Estimated by a model fitted to DFT

At the ML-r²SCAN+rVV10 level, rhombohedral RbHoO$_{2}$(10$\bar{1}$4) covered by rhombohedral La$_{2}$GeI$_{2}$(0001) shows a work of separation of 0.29 J/m^2. According to ML-r²SCAN+rVV10, cubic SrSe(100) covered by tetragonal W$_{2}$B(001) (remark: this method failed a lab check: work of separation) has a work of separation of 1.23 J/m^2. At the ML-r²SCAN+rVV10 level, hexagonal Hf$_{5}$Si$_{3}$(10$\bar{1}$0) covered by cubic ZrB$_{12}$(100) shows a work of separation of 4.5 J/m^2. According to ML-r²SCAN+rVV10, P63/m Nb3Se4(11-20) on Cmcm TlI(001) (remark: this method failed a lab check: work of separation) has a work of separation of 0.53 J/m^2.